A fitted model's guesses for possibly hypothetical materials (not first-principles results):

ML-r²SCAN and HSE06 predicts that Y$_3$ReO$_7$ (space group C222$_1$) has a size of hydrostatic d of 0.00 pC/N.

ML-r2SCAN gives RhZnGe (space group P4/nmm) a rms Fermi velocity of 6.75 ×10⁵ m/s.

ML-r2SCAN predicts that the (0 1 0) face of SeF$_4$ (space group P2$_1$/c) has a tensile surface stress averaged over directions of 0.05 N/m.

ML-r2SCAN predicts that Ca$_3$La$_6$Zn$_4$Sn$_2$Au$_6$ (space group R-3m) has a cohesive energy of 3.71 eV/atom.